# Surrogate-model predictions for possibly hypothetical materials

When zinc diselenide (space group #205) is calculated with ML-r2SCAN meta-GGA, the hole mass is 0.46 m_e.